Surrogate-model predictions

- zinc-blende InP, C on P's site next to interstitial Mn: ML-HSE06 (remark: shallow levels aren't counted) (+1/0) level measured from the valence band maximum 0.85 eV
- SiC in P63mc, 0 state of Nb_C–V_C pair, 4H: ML-r2SCAN long-range migration barrier 4.98 eV
- diamond, P substituting for C paired with an extra O atom between lattice sites at nearest-neighbour distance: surrogate HSE06 complex binding energy for total charge -1 3.23 eV
- baddeleyite-type HfO2, nearest-neighbour configuration of a single N interstitial and an interstitial Na atom: ML-predicted HSE06 binding energy (positive if they attract) (N_i(-1) + Na_i(+1) → N_i–Na_i(0)) 0.59 eV
- rutile TiO2 in P42/mnm, Re on the Ti site beside Ga replacing a Ti atom: ML-predicted HSE06 (remark: shallow levels aren't counted) +3/+2 charge-state transition energy above the VBM 0.1 eV
- α-Al2O3 in R-3c, C on Al's site next to interstitial vanadium (V, which isn't a vacancy): ML-HSE06 hybrid DFT (remark: shallow levels aren't counted) ε(2+/3+) − Ev 2.8 eV
- CaF2 in Fm-3m, complex of substitutional oxygen on the fluorine sublattice and a nitrogen atom at an interstitial site: ML-HSE06 complex binding energy for total charge 0 1.51 eV
- bixbyite Y2O3, Ga on the Y sublattice paired with Ca substituting for Y at nearest-neighbour distance: estimated HSE06 binding energy (positive if they attract) (Ca_Y(-1) + Ga_Y(+1) → Ca_Y–Ga_Y(0)) 0.52 eV
- ZnSe, interstitial Pd atom with charge 0, zinc-blende: surrogate HSE06 migration barrier 0.48 eV
- zinc-blende GaAs in F-43m, Ta_Ga-H_i pair: ML-HSE06 E_B (neutral) 1.42 eV
- bulk 2H-WSe2, vacancy on the Se site beside Zn on the W site: estimated HSE06 binding energy for Zn_W(-1) + v_Se(0) → Zn_W–v_Se(-1) 1.07 eV
- HfZrO4 in Pc, As on Hf's site next to Mg on Hf's site, an ordered alloy: surrogate HSE06 fixed-charge binding energy (q = -5) -0.46 eV
- hexagonal GaN, C on N's site next to N on Ga's site: surrogate HSE06 (remark: shallow levels aren't counted) transition level above valence band (+1/0) 1.63 eV
- wurtzite AlN, one Sc atom in place of a host Al atom with a single As atom replacing N as its nearest neighbour: surrogate HSE06 binding energy (Fermi level at mid-gap) -0.05 eV
- bixbyite In2O3, Ca on the In sublattice as a nearest neighbour of one As atom in place of a host O atom: ML-predicted HSE06 (remark: shallow levels aren't counted) charge transition level (0/-1) below the conduction band minimum 0.08 eV
- diamond cubic Si in Fd-3m, Ag at a site normally held by Si and Se occupying one Si site on neighbouring sites: ML-HSE06 (remark: shallow levels aren't counted) ε(+2/+1) referenced to the valence band edge 0.02 eV
- beta-Ga2O3 in C2/m, vacancy of O next to interstitial K: ML-predicted HSE06 binding energy of the pair in charge state +3 -0.49 eV
- α-quartz SiO2 in P3221, single B atom replacing Si in the first coordination shell of an empty Si lattice site: ML-HSE06 (remark: shallow levels aren't counted) ε(-2/-3) above the valence band maximum 5.16 eV
- rutile SnO2 in P42/mnm, F_O-Ti_Sn complex: ML-estimated HSE06 binding energy for E_F pinned at the valence band's top -0.03 eV
- hexagonal La2O3, aluminum at a lanthanum site next to a lithium atom at an interstitial site: ML-HSE06 fixed-charge binding energy (q = 0) 0.6 eV
- 2H-MoS2, C occupying one Mo site with Re substituting for Mo as its nearest neighbour: ML-HSE06 binding energy for C_Mo(-1) + Re_Mo(0) → C_Mo–Re_Mo(-1) 0.79 eV
- InGaZnO4 in P2/m, first-neighbour pair formed by the Sn-on-Zn substitution and substitutional Al on the Ga site, an ordered alloy: ML-HSE06 energy released by the reaction Al_Ga(0) + Sn_Zn(+2) → Al_Ga–Sn_Zn(+2) 0.03 eV
- wurtzite ZnO, Si substituting for O in the first coordination shell of substitutional Fe on the Zn site: surrogate HSE06 binding energy (positive if they attract) (Fe_Zn(+1) + Si_O(0) → Fe_Zn–Si_O(+1)) 0.93 eV
- Ge-I, Zn in place of one Ge atom beside Cl substituting for Ge: ML-predicted HSE06 binding energy (positive if they attract) (Cl_Ge(+1) + Zn_Ge(-2) → Cl_Ge–Zn_Ge(-1)) 1.56 eV